Task: estimate the ML-r2SCAN shifted to the HSE06 gap result for O9S3Sc2 (P6_3/m).
Answer: Abbe number 35.5

Task: estimate the ML-r2SCAN shifted to the HSE06 gap result for RbZnPO4 (C2/m).
Answer: Abbe number 71

Task: estimate the ML-r2SCAN with independent particles and G0W0's gap result for the yttrium rhodium oxide Y3RhO6 (R-3).
Answer: Abbe number 32.9

Task: estimate the ML-r2SCAN shifted to the HSE06 gap result for the potassium zinc tungsten oxide K2Zn4W4O17 (C2/c).
Answer: Abbe number 31.2

Task: estimate the ML-r2SCAN+U shifted to the HSE06 gap result for Gd2Be2FeSi2O10 (P21/c).
Answer: Abbe number 57.7

Q: What does ML-r2SCAN+rVV10 shifted to the HSE06 gap give for the potassium mercury sulfide K2HgS2 (Ibam)?
A: The Abbe number is 11.1.

Task: estimate the ML-r2SCAN+U shifted to the HSE06 gap result for HfMgO6SiZn (Cmce).
Answer: Abbe number 54.8

Task: estimate the ML-r2SCAN shifted to the HSE06 gap result for Ga2SiF6 (Fm-3m).
Answer: Abbe number 29.3

Task: estimate the ML-r2SCAN shifted to the HSE06 gap result for F2O7Sb2Ta2 (C2/m).
Answer: Abbe number 24.9

Task: estimate the ML-r2SCAN shifted to the HSE06 gap result for the barium bismuth oxide Ba6Bi2O11 (P1).
Answer: Abbe number 17.9

Task: estimate the ML-r2SCAN+U shifted to the HSE06 gap result for CoGdO6TlW (P2_1).
Answer: Abbe number 17.0

Q: What does ML-r2SCAN shifted to the HSE06 gap give for Ca2O4Si (Fddd)?
A: The Abbe number is 60.5.

Task: estimate the ML-r2SCAN+rVV10 shifted to the HSE06 gap result for Cs2RbScCl6 (Fm-3m).
Answer: Abbe number 40.2

Q: What does ML-r2SCAN shifted to the HSE06 gap give for Ca3Ge2Li4N6 (C2/m)?
A: The Abbe number is 21.8.

Q: What does ML-r2SCAN shifted to the HSE06 gap give for As4Mg5Na2O16 (P-1)?
A: The Abbe number is 57.8.

Q: What does ML-r2SCAN+rVV10 shifted to the HSE06 gap give for FH15N8O4P8 (P-1)?
A: The Abbe number is 44.4.